Output of a DFT surrogate for real and hypothetical materials (not first-principles results):

Crystal & Functional & Remark & Result \\
\hline
CuAl/β-Ga2O3 (-201) & ML-r²SCAN with HSE06 band edges & this method failed a lab check & n-type Schottky barrier -0.32 eV \\
Gd3Si5/O-terminated diamond (111) & ML-r2SCAN & - & interface energy E_int -5.60 J m⁻² \\